Surrogate-model predictions for materials that may not exist (not calculations).

Formula & Space group & System & Method & Remark & Result \\
\hline
I41/amd ZrSiO4(110) on I-4 Cu2ZnSnSe4(100) & - & - & ML-r2SCAN+rVV10 with HSE06 band edges & - & band offset VBM(film) − VBM(substrate) -3.70 eV \\
SrFe$_{3}$Ir$_{4}$O$_{12}$ & Im$\bar{3}$ & interchange of one Fe atom and one Ir atom, charge: 0 & ML-DFT-r2SCAN & - & ΔE for site exchange of a nearby atom pair 0.84 eV \\
Al$_{2}$Si$_{7}$C$_{7}$P$_{2}$ & P3m1 & - & ML-DFT-r2SCAN & - & estimated band-gap energy 1.28 eV \\
a-Hf$_{0.6}$Y$_{0.4}$O$_{x}$N$_{y}$ (N/(N+O) = 0.22) & - & - & ML-r2SCAN+rVV10 & a learned potential made the glass & formation energy per atom -3.31 eV per atom \\